Estimated by a model fitted to DFT

Task: estimate the surrogate r2SCAN+rVV10 result for hexagonal Co(10-10)/HfO2(010) [Pbca] (remark: this method failed a lab check: work of separation).
Answer: work of separation (WoS) 1.76 J/m2

Q: What does surrogate r2SCAN+rVV10 give for Fdd2 Ag2O3(010) on Cmc21 Bi2GeO5(100)?
A: The work of separation (WoS) is 1.5 J/m2.

Task: estimate the surrogate r2SCAN+rVV10 result for orthorhombic CaTi2O4(001)/delafossite PtCoO2(11-20).
Answer: work of separation (WoS) 3.14 J/m2

Q: What does surrogate r2SCAN+rVV10 give for rhombohedral PdCoO2(0001)/orthorhombic Ru5Si3(100)?
A: The work of separation (WoS) is 4.91 J/m2.

Task: estimate the surrogate r2SCAN+rVV10 result for Pa-3 PtP2(100) on Pnma Sb2Se3(100).
Answer: work of separation (WoS) 0.67 J/m2

Task: estimate the surrogate r2SCAN+rVV10 result for cubic AuZn(111)/hexagonal MoSe2(0001) (remark: this method failed a lab check: work of separation).
Answer: work of separation (WoS) 0.65 J/m2

Task: estimate the surrogate r2SCAN+rVV10 result for cubic Laves phase LuIr2(111)/body-centered cubic Nb(110).
Answer: work of separation (WoS) 5.33 J/m2

Task: estimate the surrogate r2SCAN+rVV10 result for AlB2-type ThNi2(0001)/body-centered cubic Mo(110).
Answer: work of separation (WoS) 4.62 J/m2

Q: What does surrogate r2SCAN+rVV10 give for Immm Nb3B4(001) on P63/mmc NiAs(10-11)?
A: The work of separation (WoS) is 4.21 J/m2.

Task: estimate the surrogate r2SCAN+rVV10 result for cubic Rb2Te(111)/4H SiC(0001)A.
Answer: work of separation (WoS) 1.19 J/m2

Task: estimate the surrogate r2SCAN+rVV10 result for Pnnm CuSe2(010) on P43212 ZnP2(001) (remark: this method failed a lab check: work of separation).
Answer: work of separation (WoS) 0.76 J/m2

Task: estimate the surrogate r2SCAN+rVV10 result for hexagonal LaZn5(10-10)/orthorhombic HfTe5(010).
Answer: work of separation (WoS) 1.31 J/m2

Task: estimate the surrogate r2SCAN+rVV10 result for cubic Ba2MgWO6(100)/tetragonal Ba2CaWO6(001).
Answer: work of separation (WoS) 2.92 J/m2

Task: estimate the surrogate r2SCAN+rVV10 result for orthorhombic ZrGe2(010)/tetragonal MgAs4(100) (remark: this method failed a lab check: work of separation).
Answer: work of separation (WoS) 1.57 J/m2

Q: What does surrogate r2SCAN+rVV10 give for Fe(110) bonded to CoSi2(110) (remark: this method has passed no lab check, and failed one on pairs that react)?
A: The interfacial cleavage energy is 4.02 J/m2.

Task: estimate the surrogate r2SCAN+rVV10 result for cubic RbMnF3(100)/trigonal CaCd2P2(10-11).
Answer: work of separation (WoS) 0.78 J/m2

Q: What does surrogate r2SCAN+rVV10 give for P63/mmc VP(10-10) on I4/mmm La2O2Te(103) (remark: this method failed a lab check: work of separation)?
A: The work of separation (WoS) is 0.68 J/m2.

Task: estimate the surrogate r2SCAN+rVV10 result for cubic Rb2O(111)/trigonal SiO2(10-11).
Answer: work of separation (WoS) 1.03 J/m2

Task: estimate the surrogate r2SCAN+rVV10 result for L12 Ni3Si(111)/face-centered cubic Rh(111).
Answer: work of separation (WoS) 4.6 J/m2

Task: estimate the surrogate r2SCAN+rVV10 result for cubic HoTe(100)/tetragonal CuMnAs(100).
Answer: work of separation (WoS) 1.37 J/m2

Q: What does surrogate r2SCAN+rVV10 give for I4/mmm In(101) on P-3m1 Ag2F(10-10)?
A: The work of separation (WoS) is 1.48 J/m2.

Task: estimate the surrogate r2SCAN+rVV10 result for α-V3S(101)/cubic Fe4N(111).
Answer: work of separation (WoS) 4.23 J/m2

Task: estimate the surrogate r2SCAN+rVV10 result for cubic Cs2PtCl6(111)/wurtzite-stannite Cu2MgSiS4(010).
Answer: work of separation (WoS) 0.27 J/m2

Q: What does surrogate r2SCAN+rVV10 give for I4/mcm Mo5Si3(101) on P63/mmc Ru(10-11)?
A: The work of separation (WoS) is 5.27 J/m2.